Estimates for ideal, clean interfaces

Compound & Functional & Remark & Work of separation [J/m2] \\
\hline
C2/m Ta2Te3(20-1) on Pbcn Mo2C(010) & ML-predicted r²SCAN+rVV10 & - & 1.7 \\
R-3m CdCN2(01-12) on P4/nmm ThOS(001) & ML-predicted r²SCAN+rVV10 & - & 0.5 \\
ZrN(100) deposited on LiC(011) & ML-predicted r²SCAN+rVV10 & this method failed a lab check: work of separation & 1.5 \\
SrHg(100) deposited on trigonal La$_{2}$O$_{3}$(01-11) & ML-predicted r²SCAN+rVV10 & this method failed a lab check: work of separation & 0.7 \\
P-3m1 La2O2S(01-11) on Fm-3m Mg2Sn(110) & ML-predicted r²SCAN+rVV10 & - & 0.8 \\
ZnF$_{2}$(100) covered by CuAu(101) & ML-predicted r²SCAN+rVV10 & this method has passed no lab check, and failed one on pairs that react & 0.4 \\
Nb$_{2}$C(0001) covered by Sn(100) & ML-predicted r²SCAN+rVV10 & this method has passed no lab check, and failed one on pairs that react & 3.3 \\
Sr-terminated SrZrO$_{3}$(010) covered by Ag(001) & ML-predicted r²SCAN+rVV10 & this method failed a lab check: a work of adhesion's change between two substrates & 0.8 \\
K$_{3}$P(10-10) deposited on trigonal GeO$_{2}$(10-10) & ML-predicted r²SCAN+rVV10 & - & 2 \\
Cd(0001) deposited on TiH$_{2}$(101) & ML-predicted r²SCAN+rVV10 & - & 1.2 \\
ZrGe(110) deposited on As(0001) & ML-predicted r²SCAN+rVV10 & - & 1.1 \\
V$_{3}$Ge(100) deposited on TaC(100) & ML-predicted r²SCAN+rVV10 & - & 2.9 \\
Sr$_{4}$As$_{2}$O(001) deposited on BaTe$_{3}$(001) & ML-predicted r²SCAN+rVV10 & - & 0.7 \\
HoAs(100) deposited on Th(111) & ML-predicted r²SCAN+rVV10 & - & 1.8 \\
CoSn(10-10) deposited on Sr$_{3}$SnO(100) & ML-predicted r²SCAN+rVV10 & - & 1.7 \\
NiAl(110) on CaWO4(112) (scheelite structure) & ML-predicted r²SCAN+rVV10 & this method failed a lab check: a work of adhesion's change between two substrates & 0.7 \\
ScPd$_{3}$(100) deposited on CaHI(001) & ML-predicted r²SCAN+rVV10 & this method failed a lab check: work of separation & 0.7 \\
P213 PdGa(100) on Immm V3B4(001) & ML-predicted r²SCAN+rVV10 & - & 3.5 \\
Mo$_{3}$Ge(111) deposited on Bi$_{2}$Ru$_{2}$O$_{7}$(111) & ML-predicted r²SCAN+rVV10 & - & 3.4 \\
P4/mmm CuAu(101) on Fm-3m KBr(100) & ML-predicted r²SCAN+rVV10 & this method failed a lab check: work of separation & 0.5 \\
Hf$_{2}$Si(101) deposited on Ti$_{3}$SiC$_{2}$(0001) & ML-predicted r²SCAN+rVV10 & - & 3.7 \\
ZrRu(110) deposited on TaAs(101) & ML-predicted r²SCAN+rVV10 & - & 3.4 \\
HfW$_{2}$(111) deposited on BeAl$_{2}$O$_{4}$(100) & ML-predicted r²SCAN+rVV10 & this method failed a lab check: work of separation & 3 \\
PtSb(10-11) deposited on ZrSiSe(001) & ML-predicted r²SCAN+rVV10 & - & 0.8 \\
Pa-3 ZnSe2(100) on Fm-3m CaS(100) & ML-predicted r²SCAN+rVV10 & - & 0.4 \\
ThRh$_{3}$(111) deposited on Be(0001) & ML-predicted r²SCAN+rVV10 & - & 4.1 \\
V$_{8}$N(100) deposited on TiSe$_{2}$(0001) & ML-predicted r²SCAN+rVV10 & - & 2.6 \\
TiTe$_{2}$(0001) deposited on CdF$_{2}$(111) & ML-predicted r²SCAN+rVV10 & this method failed a lab check: work of separation & 0.4 \\
Fd-3m YIr2(111) on P4/mmm CuAu(110) & ML-predicted r²SCAN+rVV10 & - & 3.1 \\
TaIr$_{3}$(100) deposited on tetragonal BaTiO$_{3}$(100) & ML-predicted r²SCAN+rVV10 & this method failed a lab check: work of separation & 3.8 \\
Ti$_{3}$Ge(110) deposited on Li(110) & ML-predicted r²SCAN+rVV10 & - & 1.7 \\
Pt(110) deposited on hexagonal ZnS(10-10) & ML-predicted r²SCAN+rVV10 & this method failed a lab check: work of separation & 1.8 \\